# Values estimated by a neural network for materials that may not exist

ML-r2SCAN run on MgGa2TeO6 in C2/c finished: average phonon frequency = 369 cm^-1